Output of a DFT surrogate for materials that may not exist.

When CuAlGeS4 [P31m] is calculated with ML-r²SCAN, the shear modulus is 30.1 GPa.
When a film of amorphous LuDyO$_{3}$ on single-layer MoS$_{2}$ is calculated with ML-r2SCAN with hybrid band edges (remark: a learned potential made the glass; this method failed a lab check; 4f levels left out), the band offset CBM(LuDyO$_{3}$) − CBM(MoS$_{2}$) is 3.31 eV.